{"compound": "Al1 Li1 O8 Si3", "space_group": "P-1", "method": "ML-r2SCAN meta-GGA", "high-frequency dielectric constant ε∞ (r2SCAN)": 2.32}
{"compound": "C2 Mg1 O6 Ra1", "space_group": "R-3m", "method": "ML-r2SCAN+U", "valence-band hole effective mass [m₀]": 2.34}